A fitted model's guesses for real and hypothetical materials (not calculations):

With ML-DFT (PBEsol), we obtain for hexagonal Pt$_9$Ru$_3$In$_8$Al$_4$ [P$\bar{6}$m2] a room-temperature resistivity of 23.0 micro-ohm cm.
Calculations on amorphous Ba65Zn28Si7 oxide with ML-r2SCAN+rVV10 (remark: a learned potential made the glass) yield an elastic modulus (E) of 45.7 GPa.
Calculations on glassy 41.4B$_2$O$_3$·43.8SiO$_2$·14.8La$_2$O$_3$ with ML-r2SCAN meta-GGA (remark: a learned potential made the glass) yield an ε$_s$ of 7.41.
Calculations on monoclinic CaRa$_2$Ba$_3$O$_6$ [P2$_1$/c] (at 300 K) with ML-r2SCAN meta-GGA yield an isotopically pure κ$_{ph}$ of 1.28 W m⁻¹ K⁻¹.
Calculations on the junction between K$_{0.5}$Na$_{0.5}$Ta$_{0.5}$Sb$_{0.5}$O$_3$ and BaGe$_{0.25}$Zr$_{0.75}$O$_3$ grown on La$_{0.5}$Y$_{0.5}$ScO$_3$(001) with an ML model of a dielectric-dependent hybrid+SOC (remark: this method failed a lab check) yield a conduction band offset of BaZr$_{0.75}$Ge$_{0.25}$O$_3$ with respect to K$_{0.5}$Na$_{0.5}$Ta$_{0.5}$Sb$_{0.5}$O$_3$ of 0.75 eV.
Calculations on tetragonal Ga$_4$ZnIn$_3$La$_2$ [P$\bar{4}$m2] with ML-r2SCAN meta-GGA yield a bulk modulus B of 66 GPa.
Calculations on trigonal Au$_4$Cu$_2$Mn$_3$Y$_3$ [P$\bar{3}$] with ML-r2SCAN meta-GGA yield a formation enthalpy of -0.51 eV atom⁻¹.
Calculations on Mo(110) on a HfSiO$_4$(100) substrate with ML-r2SCAN+rVV10 (remark: this method failed a lab check) yield a work of separation of 1.38 J/m^2.
With ML-r2SCAN+rVV10, we obtain for glassy 38.9Ta$_2$O$_5$·38.9TiO$_2$·22.2PbO (remark: a learned potential made the glass) a per-atom formation energy of -2.94 eV atom⁻¹.
With ML-HSE06+SOC, we obtain for Si0.21875Ge0.78125/Si on Ge(110) (remark: this method failed a lab check) a conduction band offset of Si with respect to Si$_{0.21875}$Ge$_{0.78125}$ of -0.44 eV.
Calculations on rhombohedral YGd$_3$O$_6$ [R$\bar{3}$] with ML-r2SCAN, with HSE06's ε∞ yield a static dielectric constant ε$_0$ of 13.3.
Calculations on a (02$\bar{2}$1)-oriented rhombohedral Sc$_2$NTe surface [R$\bar{3}$m] with ML-r2SCAN meta-GGA yield an E$_{surf}$ of 0.59 J/m^2.
With ML-r2SCAN meta-GGA, we obtain for crystalline TcZrN$_2$ on top of Al$_2$O$_3$ (remark: a learned potential made the glass; this method failed a lab check) an eWF of 3.45 eV.
Calculations on the Co(100) (Fm$\bar{3}$m)/RbYS$_2$(0001) (R$\bar{3}$m) contact, coincidence cell 2 with ML-r2SCAN+rVV10 with HSE06 band edges (remark: this method failed a lab check) yield an E$_c$ − E$_F$ at the interface of 2.90 eV.
Calculations on trigonal RhPtFe$_2$Ta$_2$Sc$_2$ [P31m] with ML-r2SCAN meta-GGA yield a plasma frequency ω$_p$ of 2.88 eV.
Calculations on Fdd2 Ag2O3(010) on Imma Zn2SnO4(010) [spinel (110)] with ML-r2SCAN+rVV10 with HSE06 band edges yield a valence band offset of Ag$_2$O$_3$ with respect to Zn$_2$SnO$_4$ of -0.22 eV.